ML-estimated thermal conductivity of CuAg3I3Cl2 is 0.20 W/(m K) at RT.

ML-estimated longitudinal velocity of LuNi0.6Co0.4Sb is 4.3 km s⁻¹ at RT.

ML-estimated energy gap of As5BaCa2Na3Sn3 is 0.82 eV at RT.

ML-estimated formation enthalpy of GaSc2 (P6_3/mmc, #194) is -0.60 eV/atom at RT.

ML-estimated energy gap of KBS2O8 is 9.26 eV at RT.

ML-estimated thermal conductivity of CaFe0.4Mn0.6O3 is 4.7 W/(m K) at RT.

ML-estimated refractive index of Ba3CaN2F2 (Cm, #8) is 2.25 at RT.

ML-estimated polycrystalline bulk modulus of SrPt3 is 140 gigapascals at RT.

ML-estimated thermal conductivity of AgBr2 is 1.3 W/(m K) at RT.

ML-estimated energy gap of InAgSe1.45S0.55 is 1.50 eV at RT.

ML-estimated work function of Ca0.87La0.13B6 is 3.2 eV at RT.

ML-estimated work function of La0.79Ni0.21B6 is 3.0 eV at RT.